# Neural-network predictions (not calculations)

ML SnO in contact with Al(111)
functional: ML-r2SCAN+rVV10 with HSE06 band edges
remark: this method failed a lab check
Schottky barrier to the conduction band: 1.57 eV

In4 Se7 Sn1 in Pc
functional: ML-r2SCAN and r2SCAN+rVV10
optical dielectric constant: 6.70